According to ML-r2SCAN, Sr19O18(O2) in P4/nnc has an electron effective mass of 0.69 m_e.
At the ML-r²SCAN+rVV10 with HSE06 band edges level, Sn(100) on LiF(001) (rock salt structure) shows an electron barrier height of 6.21 eV.
At the ML-r2SCAN level, the (101) facet of PdGaP in P4/nmm shows a work function φ of 4.80 eV.
At the ML-HSE06 level, Cs₂ZnCr₂NiF₁₂ in Imma shows a ΔEf of -2.89 eV/atom.
At the ML-HSE06 level, the (112) facet of Ca₂SnO₄ in I4₁/acd (from the bulk band edges) shows an ionization potential (IP) of 6.03 eV.
According to ML-r²SCAN with HSE06's shift, Ti₀.₅₉Hf₀.₂₄Al₀.₁₇O₀.₈N₀.₇₄ glass (remark: a learned potential made the glass; this method failed a lab check) has an estimated Eg (Tauc) of 3.07 eV.
According to an ML model of the study of a defect (r²SCAN+rVV10, against HSE06's band edges), F at an interstitial site (Fᵢ) in SnGeTe₂ in Pm (remark: further charges may be stable) has a defect formation energy at mid-gap under the most favorable growth conditions of 0.47 eV.
At the ML-r²SCAN+U level, Sm₃BiO₆ in Ia3̄ shows a G of 51 GPa.
According to ML-r²SCAN with HSE06 band edges, C on O's site in MgPt3O6 in Cmmm (remark: further charges may be stable) has a (0/-) acceptor level above the valence band of 0.34 eV.
According to ML-r2SCAN, BaRh₆Zr₄ in P6/mmm has an estimated energy band gap of 0.00 eV.
At the ML-r²SCAN with HSE06 band edges level, Fe on Te's site in Sr2TeF2 in I4/mmm (remark: further charges may be stable) shows a (+/0) donor level above the valence band of 1.01 eV.
According to ML-r²SCAN+rVV10, Rb₃AlN₂ in P2₁/c has a mh* of 5.8 m_e.
According to ML-r²SCAN with hybrid band edges, Hf₀.₆Mg₀.₄O₁.₆ in contact with InAs (remark: a learned potential made the glass; this method failed a lab check) has a conduction band offset (Hf₀.₆Mg₀.₄O₁.₆ relative to InAs) of 3.49 eV.
According to ML-r²SCAN+rVV10, the (110) facet of Pd₂AuIn in F4̄3m has a specific surface energy of 1.42 J/m².
According to ML-r²SCAN+rVV10 with HSE06 band edges, cubic InAs(110)/cubic Li₂Se(111) has a VBM of InAs relative to Li₂Se of 0.72 eV.
At the ML-r²SCAN with HSE06's shift level, WO₃–GeO₂ glass (75 mol% WO₃, 25 mol% GeO₂) (remark: a learned potential made the glass; this method failed a lab check) shows an estimated Eg (Tauc) of 4.12 eV.
According to ML-r²SCAN with HSE06 band edges, a missing Bi atom (VBi) in BiAlS₃ in Pm (at the defect's most favorable μ limit) (remark: further charges may be stable) has a formation energy with the Fermi level at midgap of 1.15 eV.
According to ML-HSE06, the (100) facet of RaIn₂Se₄ in Pc (from the bulk band edges) has an ionization potential (IP) of 5.88 eV.
At the ML-r2SCAN level, Bi₂O₃–Nb₂O₅ glass (67 mol% Bi₂O₃, 33 mol% Nb₂O₅) (remark: a learned potential made the glass) shows a zero-frequency dielectric constant of 29.2.
According to ML-r²SCAN+rVV10, ZnCN₃H₆I₃ in P1 has a mh* of 2.01 m_e.
According to ML-r²SCAN+rVV10, Sc₂AlIn₆P₃N₆ in P1 has an isotropic average of the lattice thermal conductivity tensor at 300 K without isotopic disorder (phonon Boltzmann equation, r2SCAN meta-GGA) of 21.3 W/(m·K).
At the ML-r²SCAN+rVV10 level, the (210) facet of In₄Co₉Cu₃ in Pm3̄n shows a work function φ of 4.44 eV.
At the ML-r2SCAN level, the (101̄7) facet of AgZnAl₂ in R3̄m shows a specific surface energy of 0.83 J/m².
According to ML-r²SCAN+rVV10, the (320) facet of Li₃NbSe₄ in Pna2₁ has an ionization potential (IP) of 5.82 eV.